Rough figures, taken from calculations and perturbed at random.

For a complex of a substitutional gallium impurity at the aluminum site and the hydrogen interstitial in alpha-aluminum oxide, we find the approximate HSE06 metastable transition level ε(0/-1) measured from the VBM to be about 5.07 eV.
The entry for a complex of a substitutional sulfur impurity at the oxygen site and an oxygen vacancy in monoclinic gallium(III) oxide records the approximate r2SCAN metastable transition level ε(+4/+3) measured from the VBM as 1.05 eV.
Applied to Ba on Hf's site next to C on O's site in monoclinic HfO2 (P21/c) (remark: the host may rearrange around Ba_Hf–C_O(+6); Ba_Hf–C_O(+6) may not be converged), approximate HSE06 gives the metastable transition level ε(+6/+5) measured from the VBM as 1.07 eV.
Within the approximate HSE06 approximation, the metastable transition level ε(+2/+1) measured from the VBM for a complex of a substitutional carbon impurity at the oxygen site and a substitutional titanium impurity at the hafnium site in polar orthorhombic hafnia (Pca2<sub>1</sub>, No. 29) takes the value about 3.20 eV.
Going by approximate r2SCAN, the metastable transition level ε(-1/-2) measured from the VBM for a complex of a substitutional silicon impurity at the hafnium site and the oxygen self-interstitial in ordered Hf<sub>0.5</sub>Zr<sub>0.5</sub>O<sub>2</sub> (Pc, No. 7, compositionally ordered alloy) should be about 1.20 eV.
